Estimates from a network trained on simulations (not first-principles results).

Al₂SrBa₂As₄ [C2/m] was studied in ML-r2SCAN + SOC, where its r2SCAN gap with the coupling equals 0.47 eV.
Within ML-r2SCAN + SOC, Al₂DyPBr₆ [Cm] (remark: 4f levels left out) is found to have a r2SCAN gap with the coupling of 2.95 eV.
Within ML-r2SCAN + SOC, PtAg₂Cd₃I₉N [Pma2] is found to have a r2SCAN gap with the coupling of 0.41 eV.
Within ML-r2SCAN + SOC, CuSc3O5 [R3m] is found to have a r2SCAN gap with the coupling of 2.18 eV.
Within ML-r2SCAN + SOC, delta-TaON is found to have a r2SCAN gap with the coupling of 1.93 eV.
FrCdAuSe2 [Cmme] was studied in ML-r2SCAN + SOC, where its r2SCAN gap with the coupling equals 2.23 eV.
Within ML-r2SCAN + SOC, HfRaSe₃ [P3] is found to have a r2SCAN gap with the coupling of 0.64 eV.
Na2AgGaF6 [Fm-3m] was studied in ML-r2SCAN + SOC, where its r2SCAN gap with the coupling equals 2.60 eV.